Estimated by a model fitted to DFT

Pnma Sn₂S₃(101) on a Pnma LaGaO₃(100) substrate by ML-predicted r2SCAN+rVV10 -> interfacial work of separation 0.32 J/m^2
P42/nmc Nb4O5(100) on Pm-3m TbMg(111) by ML-predicted r2SCAN+rVV10 -> interfacial work of separation 3.12 J/m^2
Pnma YCuS₂(100) on a Cmcm KCuO₂(110) substrate by ML-predicted r2SCAN+rVV10 -> interfacial work of separation 0.9 J/m^2
P-3m1 Ti2O(10-10) on F-43m Li2AgSb(110) by ML-predicted r2SCAN+rVV10 (remark: this method failed a lab check: work of separation) -> interfacial work of separation 2.29 J/m^2
P6₃/mmc Mg(0001) on a P4̄3m Cu₃NbS₄(110) substrate by ML-predicted r2SCAN+rVV10 (remark: this method failed a lab check: work of separation) -> interfacial work of separation 1 J/m^2
Pm3̄m ScPt(111) on a Pm3̄m TaIr₃(111) substrate by ML-predicted r2SCAN+rVV10 -> interfacial work of separation 3.72 J/m^2
P-62m TaN(10-11) on P-43m Cu3TaS4(110) by ML-predicted r2SCAN+rVV10 (remark: this method failed a lab check: work of separation) -> interfacial work of separation 1.39 J/m^2
P6₃mc MoN(112̄0) on an I4̄2d AgAlS₂(103) substrate by ML-predicted r2SCAN+rVV10 (remark: this method failed a lab check: work of separation) -> interfacial work of separation 1.87 J/m^2
TiN(001) deposited on B-terminated aluminium diboride-type NbB₂(0001) by ML-predicted r2SCAN+rVV10 (remark: this method has passed no lab check, and failed one on pairs that react) -> interfacial work of separation 2.08 J/m^2
C2/c BiO2(100) on 4H SiC(11-20) by ML-predicted r2SCAN+rVV10 -> interfacial work of separation 2.14 J/m^2
C2/m CuAl(001) on an I4/mmm La₂BiO₂(101) substrate by ML-predicted r2SCAN+rVV10 -> interfacial work of separation 1.52 J/m^2
Pnma Co₂Si(100) on a Cmcm FeAl₆(111) substrate by ML-predicted r2SCAN+rVV10 -> interfacial work of separation 4.47 J/m^2
Re(0001) deposited on FeB-type TiSi(210) by ML-predicted r2SCAN+rVV10 (remark: this method has passed no lab check, and failed one on pairs that react) -> interfacial work of separation 4.23 J/m^2
Fd3̄m LuRh₂(100) on a P6₃/mmc Hf(0001) substrate by ML-predicted r2SCAN+rVV10 -> interfacial work of separation 4.58 J/m^2
Pm3̄m TiIr₃(111) on a Pm3̄m YbPd(111) substrate by ML-predicted r2SCAN+rVV10 -> interfacial work of separation 3.18 J/m^2
P6/mmm ZrB₂(101̄1) on a C2/m Ni₃Sn₄(201̄) substrate by ML-predicted r2SCAN+rVV10 -> interfacial work of separation 2.58 J/m^2
P6₃/mmc Hf(101̄0) on an I222 Ag₂BaSnS₄(100) substrate by ML-predicted r2SCAN+rVV10 (remark: this method failed a lab check: work of separation) -> interfacial work of separation 2.7 J/m^2
Hf(0001) deposited on rock salt-type KCl(001) by ML-predicted r2SCAN+rVV10 (remark: this method failed a lab check: a work of adhesion's change between two substrates) -> interfacial work of separation 0.53 J/m^2
Cu(001) deposited on orthorhombic perovskite-type NaTaO₃(001) by ML-predicted r2SCAN+rVV10 (remark: this method failed a lab check: a work of adhesion's change between two substrates) -> interfacial work of separation 0.89 J/m^2
I4̄2d ZnSnP₂(110) on a P4̄m2 InGaP₂(112) [zincblende (110)] substrate by ML-predicted r2SCAN+rVV10 -> interfacial work of separation 1.87 J/m^2
P6₃/mmc MnAs(101̄0) on a P6/mmm LaGa₂(101̄2) substrate by ML-predicted r2SCAN+rVV10 -> interfacial work of separation 1.7 J/m^2
P6₃/mmc LaSeF(101̄0) on a Cmce LaOS(201) substrate by ML-predicted r2SCAN+rVV10 -> interfacial work of separation 1.06 J/m^2
Pm3̄m VIr₃(110) on a P2₁/c Sr₂B₂O₅(001) substrate by ML-predicted r2SCAN+rVV10 (remark: this method failed a lab check: work of separation) -> interfacial work of separation 1.86 J/m^2
P4/nmm ThOSe(001) on an I4/mmm La₂O₂Te(102) substrate by ML-predicted r2SCAN+rVV10 -> interfacial work of separation 0.55 J/m^2